Output of a DFT surrogate for real and hypothetical materials.

We ran ML-r²SCAN on Ho3SbO3 (space group C2/m) and found that its hole effective mass mp* is 0.299 mₑ.
When ZnWO4 (space group P-1) is calculated with ML-r²SCAN, the hole effective mass mp* is 5.7 mₑ.
When C16H11Sc4O3Re (space group P-1) is calculated with ML-r2SCAN+rVV10, the hole effective mass mp* is 11.1 mₑ.
When Sr8Cr7O28(SO4) (space group P1) is calculated with ML-r²SCAN, the hole effective mass mp* is 17.5 mₑ.
We ran ML-r²SCAN on Na3Li2In5F20 (space group P-1) and found that its hole effective mass mp* is 15.9 mₑ.
When La4Si3Ge2PtO18 (space group P-1) is calculated with ML-r²SCAN, the hole effective mass mp* is 8.1 mₑ.
We ran ML-r2SCAN, without spin-orbit coupling, averaged at 300 K, over all directions on Ca7Al11InCu7S28 (space group Pbcn) and found that its average effective mass of holes is 6.3 mₑ.
We ran ML-r2SCAN+U on Na4Mn2O5 (space group Fddd) and found that its hole effective mass mp* is 8.4 mₑ.